Estimates from a network trained on simulations (not simulated directly):

compound	space group	theory	Poisson ratio
ZrZn3CuNi8Pt2	Cmmm	ML-r2SCAN	0.328
Zr22Zn2As8Pd3	No. 29	ML-r2SCAN	0.286
Be2LiNa2H7	No. 113	ML-r2SCAN	0.197
PO2	No. 12	ML-r2SCAN	0.251
Ni4Bi5Pd6N5	P-6m2	ML-r2SCAN	0.388
Pt9Ni21Fe2Be2	No. 229	ML-r2SCAN	0.322
Pd16Te7	No. 7	ML-r2SCAN	0.391
CoNdSi	No. 62	ML-r2SCAN	0.243